Q: What does ML-DFT-HSE06 give for the Gd_Zr defect in tetragonal Zr₃SiO₈ (I4̄2m, tetragonal) (remark: further charges may be stable; 4f levels left out)?
A: The acceptor level (0/−) above E_v is 0.49 eV.

Task: estimate the ML-r2SCAN+rVV10 result for a (1 0 0) slab of orthorhombic IrLa₃O₇ (Cmcm, orthorhombic).
Answer: surface formation energy 1.28 J/m2

Task: estimate the ML-DFT-r2SCAN result for orthorhombic calcium orthostannate (Cmce, orthorhombic).
Answer: m_h* 3.00 m_0

Q: What does ML-DFT-HSE06 give for orthorhombic VK₇As₄ (Pmn2₁, orthorhombic)?
A: The estimated VBM–CBM gap is 1.40 eV.

Q: What does ML-DFT-r2SCAN give for monoclinic WNa₂Te₄O₁₂ (C2/c, monoclinic)?
A: The m_h* is 3.06 m_0.

Q: What does ML-DFT-r2SCAN give for monoclinic Sn₃Mg₂Ba₃Se₃O₂₀ (P2/c, monoclinic)?
A: The electronic dielectric permittivity ε_el (r2SCAN meta-GGA) is 3.61.

Task: estimate the ML-DFT-r2SCAN result for orthorhombic Ag₃Y₃Si (Imm2, orthorhombic).
Answer: modulus of rigidity (G) 26.7 GPa

Task: estimate the ML-PBEsol+SOC result for hexagonal AuCa (P6₃/mmc, hexagonal).
Answer: intrinsic resistivity at 300 K 17.4 uOhm cm

Task: estimate the ML-r2SCAN with HSE06 band edges result for the V_Zn defect in triclinic ZnRaP₂O₇ (P1̄, triclinic) (at the allowed chemical potentials that minimize its formation energy) (remark: further charges may be stable).
Answer: ΔH_f (E_F = E_VBM + E_g/2) 0.67 eV

Q: What does ML-DFT-r2SCAN give for cubic ZnMn₂Ge (Fm3̄m, cubic)?
A: The estimated VBM–CBM gap is 0.00 eV.

Q: What does ML-DFT-r2SCAN give for a (1 1 0) slab of monoclinic AgNi (P2₁/m, monoclinic)?
A: The r2SCAN-calculated oxygen adsorption energy ΔE_O is 0.38 eV.

Q: What does ML-DFT-r2SCAN give for a (011̄2) slab of rhombohedral magnesium metagermanate (R3̄c, rhombohedral)?
A: The surface formation energy is 1.41 J/m2.

Task: estimate the ML-HSEsol result for tetragonal HfSrTl₂S₄ (I4̄2m, tetragonal).
Answer: ion-clamped dielectric constant 5.78

Task: estimate the ML-r2SCAN+rVV10 result for tetragonal BeGeSb₂ (I4̄2d, tetragonal) (remark: without LO-TO splitting).
Answer: highest phonon wavenumber at q = 0 (without LO–TO splitting) 506 cm-1

Task: estimate the ML-r2SCAN+rVV10 result for Nb4Pt4In3Ga (Pmm2).
Answer: formation energy -0.54 eV per atom

Q: What does ML-HSE06+D3 give for rhombohedral ordered Ca₃PbSe₁.₆S₂.₄ (R3̄m, rhombohedral) (remark: without LO-TO splitting)?
A: The highest phonon wavenumber at q = 0 (without LO–TO splitting) is 306 cm-1.

Q: What does ML-DFT-r2SCAN give for Cu with Cd in solid solution (500 K)?
A: The GB segregation free energy is -0.51 eV.

Q: What does ML-r2SCAN+rVV10 give for monoclinic In₂SrAsP (P2/m, monoclinic)?
A: The m_h* is 0.34 m_0.

Q: What does ML-DFT-r2SCAN give for cubic OsRuTiSi (F4̄3m, cubic)?
A: The m_e* is 0.55 m_0.

Q: What does ML-r2SCAN+rVV10 give for amorphous Nb50Si50 oxynitride with 11% N (remark: a learned potential made the glass)?
A: The modulus of elasticity in tension is 74 GPa.

Q: What does ML-DFT-r2SCAN give for rhombohedral Fe₈Sc₃Eu (R3m, rhombohedral)?
A: The modulus of rigidity (G) is 51 GPa.

Task: estimate the ML-DFT-r2SCAN result for Ag in dilute solid solution in cubic palladium (Fm3̄m, cubic).
Answer: solution energy E_sol (elemental solute reference) -0.01 eV

Task: estimate the ML-r2SCAN+rVV10 result for melt-quenched amorphous Bi-Ca-O (cation ratio Bi:Ca = 63:37) (remark: a learned potential made the glass).
Answer: formation energy -1.86 eV per atom

Q: What does ML-r2SCAN+rVV10 with HSE06 band edges give for 1L-MoS₂ in contact with Mg (0001) (remark: this method failed a lab check)?
A: The n-type SBH is 0.39 eV.

Task: estimate the ML-DFT-r2SCAN result for La2FeCu2Sb4 (C2/m).
Answer: plasma energy 2.91 eV

Task: estimate the ML-r2SCAN+rVV10 with HSE06 band edges result for a cubic ZnSe (110)/monoclinic ScNbO₄ (010) stack.
Answer: valence band offset of ZnSe with respect to ScNbO₄ 2.59 eV

Q: What does ML-DFT-r2SCAN give for the (100) surface of Ca2SnSiO4Br2 (P-1)?
A: The surface formation energy is 0.33 J/m2.

Q: What does ML-DFT-r2SCAN give for Y2InSbO7 (Imma)?
A: The m_h* is 1.32 m_0.

Q: What does ML-DFT-r2SCAN give for a (1 0 0) slab of monoclinic NiY₄Sb (P2₁/m, monoclinic)?
A: The surface formation energy is 0.95 J/m2.

Task: estimate the ML model of the study of adsorption in HSE06+D4 (starting from r2SCAN's structures) result for the (0001) surface of PtAl4 (R-3m).
Answer: ΔE_F* (HSE06+D4) -1.89 eV

Q: What does ML-r2SCAN with HSE06's shift give for amorphous Hf69Al25Sr6 oxynitride with 41% N (remark: a learned potential made the glass; this method failed a lab check)?
A: The estimated Tauc gap is 3.58 eV.

Task: estimate the ML-DFT-r2SCAN result for Ga2GeTe (I-42d).
Answer: formation energy -0.23 eV per atom